Calculated results with some random noise added

monoclinic HfO2 (space group P21/c), extra Li atom between lattice sites immediately neighbouring Sr substituting for Hf by approximate HSE06 (remark: the host may rearrange around Sr_Hf–Li_i(+1)) → ε(+1/-1) − E_V 1.27 eV